Task: estimate the ML-r2SCAN+rVV10 result for I4/mmm MoSi2(001) on Fm-3m Ag(100), fit 2 (remark: this method failed a lab check).
Answer: work of separation 2.28 J m-2

Q: What does ML-r2SCAN+rVV10 give for a rhombohedral Sb (0001)/cubic AlAs (100) junction (remark: this method failed a lab check)?
A: The work of separation is 0.64 J m-2.

Task: estimate the ML-r2SCAN+rVV10 result for an antiperovskite Ti3AlN (110)/monoclinic As2Se3 (010) junction (remark: this method failed a lab check).
Answer: work of separation 3.83 J m-2

Q: What does ML-r2SCAN+rVV10 give for an antifluorite K2S (110)/α-GaGeTe (0001) junction (remark: this method failed a lab check)?
A: The work of separation is 0.24 J m-2.

Q: What does ML-r2SCAN+rVV10 give for Pnma GdGaO3(001) on P4/nmm TmOI(001) (remark: this method failed a lab check)?
A: The work of separation is 0.33 J m-2.

Q: What does ML-r2SCAN+rVV10 give for Cmc21 Ge2ON2(010) on F-43m GaP(100), fit 2 (remark: this method failed a lab check)?
A: The work of separation is 2.03 J m-2.

Q: What does ML-r2SCAN+rVV10 give for a tetragonal InBi (001)/cubic Cu3Au (111) junction (remark: this method failed a lab check)?
A: The work of separation is 1.30 J m-2.

Q: What does ML-r2SCAN+rVV10 give for a hexagonal ScB2 (10-11)/rhombohedral Pt3Te4 (0001) junction (remark: this method failed a lab check)?
A: The work of separation is 1.29 J m-2.

Q: What does ML-r2SCAN+rVV10 give for Pmn21 Cu2ZnSiS4(010) on P4/nmm PbIF(001) (remark: this method failed a lab check)?
A: The work of separation is 0.28 J m-2.

Q: What does ML-r2SCAN+rVV10 give for a tetragonal AlInAs2 (100) [zincblende (110)]/hexagonal WSe2 (0001) junction (remark: this method failed a lab check)?
A: The work of separation is 0.25 J m-2.

Task: estimate the ML-r2SCAN+rVV10 result for a cubic BaTe (100)/monoclinic Ga2O3 (100) junction (remark: this method failed a lab check).
Answer: work of separation 0.48 J m-2

Task: estimate the ML-r2SCAN+rVV10 result for a rhombohedral TiNb3O6 (10-11)/cubic Cs2GeF6 (110) junction (remark: this method failed a lab check).
Answer: work of separation 0.67 J m-2

Task: estimate the ML-r2SCAN+rVV10 result for an orthorhombic SrHfO3 (010)/perovskite Ti3AlC (100) junction (remark: this method failed a lab check).
Answer: work of separation 2.97 J m-2

Task: estimate the ML-r2SCAN+rVV10 result for a monoclinic Ga2O3 (100)/orthorhombic Rb2S5 (001) junction (remark: this method failed a lab check).
Answer: work of separation 0.39 J m-2

Q: What does ML-r2SCAN+rVV10 give for R-3m SrSn2As2(0001) on P63/mmc WS2(0001) (remark: this method failed a lab check)?
A: The work of separation is 0.31 J m-2.

Q: What does ML-r2SCAN+rVV10 give for a zircon-type ZrSiO4 (100)/cubic SrO (100) junction (remark: this method failed a lab check)?
A: The work of separation is 0.97 J m-2.